Task: estimate the ML-r2SCAN+rVV10 result for Pt(111) on Ta-ended TaN(10−11) (tungsten carbide structure) (remark: this method failed a lab check).
Answer: effective work of adhesion min(W_sep, 2γ_metal) 4.2 J m-2

Q: What does ML-r2SCAN+rVV10 give for TiN(001) on Si2N2O(110) (sinoite structure) (remark: this method failed a lab check)?
A: The effective work of adhesion min(W_sep, 2γ_metal) is 1.6 J m-2.